Every entry in this file is a machine-learned estimate of what the listed functional would return, not a calculated or measured result. Some random noise has been added.

When the first-neighbour pair formed by O on the As sublattice and interstitial Hf in In0.5Ga0.5As, with In and Ga in alternate (001) planes (the real alloy is mostly random) is treated with surrogate HSE06, the neutral binding energy (referenced to the two isolated neutral defects, positive if pairing is favoured) is about 1.76 eV.
The surrogate HSE06 result for the neutral-pair binding energy of the nearest-neighbour pair of the Cr_N substitutional defect and Se occupying one O site in orthorhombic Si2N2O is 0.55 eV.
The surrogate HSE06 number for the pair binding energy of Cr at a site normally held by Zn directly beside one H atom in an interstitial position in wurtzite ZnO (remark: all defects neutral) is 0.67 eV.
The surrogate HSE06 result for the neutral-pair binding energy (positive when the pair is more stable than its separate neutral parts) of one P atom in place of a host O atom and Cl at an interstitial site on neighbouring sites in In2O3 is about 2.3 eV.
Result for the 1NN complex of one Au atom in an interstitial position with a vacant S site in MoS2 (P63/mmc), surrogate HSE06 level, neutral-pair binding energy: 3.1 eV.
This section concerns hafnon, HfSiO4 containing an extra Zn atom between lattice sites and a single Ru atom replacing Si as nearest neighbours, whose binding energy (separated minus paired, all defects neutral) in surrogate HSE06 is about 6.1 eV.
Estimated pair binding strength (energy by which the neutral pair lies below its separate neutral constituents) for the Ti_i defect and Co occupying one Sc site on neighbouring sites in Sc2O3 (surrogate HSE06): 3.49 eV.
Within surrogate HSE06, the pair dissociation energy (energy needed to split the neutral pair into isolated neutral defects) for an extra Al atom between lattice sites in the first coordination shell of Bi on the Hf sublattice in polar orthorhombic HfO2 comes to 2.2 eV.
What does surrogate HSE06 give for the neutral-pair binding energy of Zr substituting for N and Pd at an interstitial site side by side in Si2N2O? 4.70 eV.
